Surrogate-model predictions

[ML-estimated hybrid DFT (HSE06)] cubic GaAs, Ga_As–P_Ga center: binding energy (positive if they attract) (Ga_As(-2) + P_Ga(0) → Ga_As–P_Ga(-2)) = 1.28 eV
[estimated hybrid DFT (HSE06)] alpha-quartz SiO2 (P3221, No. 154), Sb_Si–Sn_Si center: binding energy (positive if they attract) (Sb_Si(+1) + Sn_Si(0) → Sb_Si–Sn_Si(+1)) = -0.01 eV
[ML-predicted hybrid DFT (HSE06)] wurtzite ZnO (P63mc, No. 186), Se_O–V_Zn center: binding energy (positive if they attract) (between neutral defects) = 2.85 eV
[ML-predicted hybrid DFT (HSE06)] diamond cubic Si, Be_Si–Co_i center: binding energy (positive if they attract) (between neutral defects) = 2.25 eV
[ML-predicted hybrid DFT (HSE06)] orthorhombic HfO2 (hafnium oxide) (Pca21, No. 29), Zr_Hf–Co_i center: binding energy (positive if they attract) (between neutral defects) = 0.1 eV
[ML-estimated hybrid DFT (HSE06)] corundum (Al2O3), Fe_Al–Lu_Al center: binding energy (positive if they attract) (Fermi level at the conduction band's bottom) = 0.46 eV
[ML-hybrid DFT (HSE06)] zinc-blende GaSb (F-43m, No. 216), Fe_Ga–Ni_i center: binding energy (positive if they attract) (Fe_Ga(-1) + Ni_i(0) + h⁺ → Fe_Ga–Ni_i(0)) = 0.26 eV
[ML-estimated hybrid DFT (HSE06)] rutile SnO2 (P42/mnm, No. 136), Hf_Sn–F_i center: binding energy (positive if they attract) (Hf_Sn(0) + F_i(0) → Hf_Sn–F_i(0)) = 0.54 eV
[ML-predicted hybrid DFT (HSE06)] 4H-SiC, Co_Si–Ga_Si center: binding energy (positive if they attract) (Fermi level at the conduction band's bottom) = -0.91 eV
[ML-estimated hybrid DFT (HSE06)] C (Fd-3m), Lu on C's site next to Si on C's site: binding energy (positive if they attract) (between neutral defects) = -0.21 eV
[surrogate hybrid DFT (HSE06)] cubic BAs, V_B–Cl_i center: binding energy (positive if they attract) (v_B(-1) + Cl_i(+1) → v_B–Cl_i(0)) = 2.75 eV
[estimated hybrid DFT (HSE06)] zinc-blende ZnS, Al_Zn–P_S center: binding energy (positive if they attract) (Al_Zn(+1) + P_S(0) → Al_Zn–P_S(+1)) = 0.22 eV